Au2 Ba1 Sb2 (space group P21/m, No. 11), Vac_Au (q = 0), Au-rich by ML-DFT (r2SCAN) -> E_f 0.46 eV